These calculated values have been blurred a little, so none is exact

alpha-aluminum oxide (space group #167), Cl_O-Hf_Al by approximate DFT-HSE06 (remark: Cl_O–Hf_Al(0) has rearranged away from the named sites; the host may rearrange around Cl_O–Hf_Al(0); the host may rearrange around Cl_O–Hf_Al(-2)) => transition level above valence band (0/-2) 7.44 eV